ML-r2SCAN+rVV10 with HSE06 band edges predicts that 1L BiOBr contacted by PdBi2 (remark: this method failed a lab check) has an n-type Schottky barrier height of -0.44 eV.
ML-r2SCAN+rVV10 with HSE06 band edges gives 1L ZrSe2 contacted by Zn(0001) (remark: this method failed a lab check) an n-type Schottky barrier height of 0.25 eV.